Estimates from a network trained on simulations (not simulated directly):

monoclinic Ba(SH)2 (P2_1/c, #14) by ML-r²SCAN+SOC => linear spin-splitting coefficient for holes 0.0000 eV Å
tetragonal Cs2ZnGeSe4 (I-42m, #121) by ML-r²SCAN+SOC => linear spin-splitting coefficient for holes 0.0607 eV Å
Ba2TeS (R-3m) by ML-r²SCAN+SOC => linear spin-splitting coefficient for holes 0.0000 eV Å
C10H8HgBr2N2 (C2/c) by ML-r²SCAN+SOC => linear spin-splitting coefficient for holes 0.0000 eV Å
monoclinic Sr2MgO2Br2 (C2/m, #12) by ML-r²SCAN+SOC => linear spin-splitting coefficient for holes 0.0000 eV Å
Cs2Zn(SeS3)2 (R-3m) by ML-r²SCAN+SOC => linear spin-splitting coefficient for holes 0.0000 eV Å
orthorhombic Tl4La3ScS8 (Pmmn, #59) by ML-r²SCAN+SOC => linear spin-splitting coefficient for holes 0.0000 eV Å
monoclinic P7H4SeSI2F4 (P2_1/m, #11) by ML-r²SCAN+SOC => linear spin-splitting coefficient for holes 0.0000 eV Å
orthorhombic NaK4GaO4 (Pbca, #61) by ML-r²SCAN+SOC => linear spin-splitting coefficient for holes 0.0000 eV Å
BaZrF6 (Fm-3m) by ML-r²SCAN+SOC => linear spin-splitting coefficient for holes 0.0000 eV Å
trigonal AgNbF6 (P-31c, #163) by ML-r²SCAN+SOC => linear spin-splitting coefficient for holes 0.0000 eV Å
rhombohedral Sr4P2IBr (R-3m, #166) by ML-r²SCAN+SOC => linear spin-splitting coefficient for holes 0.0000 eV Å
monoclinic HgTlO (C2/m, #12) by ML-r²SCAN+SOC => linear spin-splitting coefficient for holes 0.0000 eV Å
tetragonal Ba2SbCl (I4_1/amd, #141) by ML-r²SCAN+SOC => linear spin-splitting coefficient for holes 0.0000 eV Å
tetragonal Pb12P9O20F29 (I4/m, #87) by ML-r²SCAN+SOC => linear spin-splitting coefficient for holes 0.0000 eV Å
trigonal Ca3HgSi2O8 (P-3m1, #164) by ML-r²SCAN+SOC => linear spin-splitting coefficient for holes 0.0000 eV Å
tetragonal Rb2YbBr4 (I4/mmm, #139) by ML-r²SCAN+SOC => linear spin-splitting coefficient for holes 0.0000 eV Å
monoclinic NH4Al11O16(OH)2 (C2/c, #15) by ML-r²SCAN+SOC => linear spin-splitting coefficient for holes 0.0000 eV Å
Mn2CaO3 (P-3m1) by ML-r²SCAN+SOC => linear spin-splitting coefficient for holes 0.0000 eV Å
CoIn7Se12 (P-31m) by ML-r²SCAN+SOC => linear spin-splitting coefficient for holes 0.0000 eV Å
monoclinic Cs2Mn3Cd2Te5S (C2/m, #12) by ML-r²SCAN+SOC => linear spin-splitting coefficient for holes 0.0000 eV Å
orthorhombic TlSbH2Br8 (Fmmm, #69) by ML-r²SCAN+SOC => linear spin-splitting coefficient for holes 0.0000 eV Å
P4H6NO6 (P21/c) by ML-r²SCAN+SOC => linear spin-splitting coefficient for holes 0.0000 eV Å
triclinic Ba4MgAl2ZnAs6 (P-1, #2) by ML-r²SCAN+SOC => linear spin-splitting coefficient for holes 0.0000 eV Å
MgAcTcN4 (P21/m) by ML-r²SCAN+SOC => linear spin-splitting coefficient for holes 0.0000 eV Å
C12H11CuFN3O (P-1) by ML-r²SCAN+SOC => linear spin-splitting coefficient for holes 0.0000 eV Å
C3H8AgKO6La (P21/c) by ML-r²SCAN+SOC => linear spin-splitting coefficient for holes 0.0000 eV Å
triclinic Ge13H9Bi2N5 (P-1, #2) by ML-r²SCAN+SOC => linear spin-splitting coefficient for holes 0.0000 eV Å
tetragonal RbZnH2F (P4/mmm, #123) by ML-r²SCAN+SOC => linear spin-splitting coefficient for holes 0.0000 eV Å
CsK2HCl4 (Cmcm) by ML-r²SCAN+SOC => linear spin-splitting coefficient for holes 0.0000 eV Å
tetragonal Ca2OSe (P4/mmm, #123) by ML-r²SCAN+SOC => linear spin-splitting coefficient for holes 0.0000 eV Å
monoclinic SrHf(AsO4)2 (P2_1/m, #11) by ML-r²SCAN+SOC => linear spin-splitting coefficient for holes 0.0000 eV Å